Neural-network predictions (not simulated directly):

[ML-r2SCAN] a-HfO₂/crystalline MgWC₂ interface, interfacial oxygen 2 nm⁻² (remark: a learned potential made the glass): unrelaxed work of separation = 3.30 J/m²
[ML-HSE06] Mg2FeSn5Ge42Mo20 (P2): predicted band gap = 0.00 eV
[ML-r2SCAN] ZrRhIr5 (P4/mmm): bulk modulus = 303 GPa
[an ML model of a dielectric-dependent hybrid + spin-orbit coupling] β-In0.5Ga1.5O3/β-Al0.75In0.5Ga0.75O3 on β-Ga2O3(010) (remark: this method failed a lab check): electron barrier from the first layer into the second = 0.47 eV
[ML-r²SCAN+rVV10 with HSE06 band edges] 1L PbI₂/Ag(110) (remark: this method failed a lab check): electron barrier = -0.26 eV
[ML-r2SCAN] Mo/N-terminated diamond(100) interface: interface energy = 2.93 J/m²
[ML-r²SCAN+rVV10] Ag₂Se₂S (C2/m, monoclinic), (131̄) surface plane: work function = 5.27 eV
[ML-r²SCAN with HSE06 band edges] InCuSiS₄ (I4̄, tetragonal), fluorine incorporated on the sulfur sublattice (remark: further charges may be stable): transition level above valence band (0/-1) = 1.93 eV
[ML-r2SCAN] glassy SiAlTiON (26.1 at.% Si, 6.6 at.% Al, 4 at.% Ti, 49.3 at.% O and 13.9 at.% N) (remark: a learned potential made the glass): predicted gap with tail states = 2.24 eV
[an ML model of the study of adsorption in HSE06+D4 (starting from r²SCAN's structures)] Zr4AsN3 (P63/mmc), (10-10) surface: adsorption energy of H by HSE06+D4 = -0.82 eV
[ML-r2SCAN] silver scandium sulfide (AgScS₂) (P2/m, monoclinic): mean electron effective mass = 0.76 m_e
[ML-HSE06] PaRhSn (F-43m), (100) surface, from the bulk band edges: ionization energy = 4.25 eV
[ML-r²SCAN+rVV10 with HSE06 band edges] orthorhombic Pd₂B(010) on monoclinic Y₂SiO₅(101̄) (remark: this method failed a lab check): electron barrier = 2.73 eV
[ML-r²SCAN+rVV10] tetragonal AgAuF₄(100) covered by tetragonal MoSi₂(001) (remark: this method failed a lab check): work of separation = 3.34 J/m²
[ML-r2SCAN] a-ZrO₂/Sr₃Mo interface (remark: a learned potential made the glass; this method failed a lab check): effective work function = 3.55 eV
[ML-r²SCAN+D4] Ni2Si3As3SeS3 (P-6): shear modulus = 20.2 GPa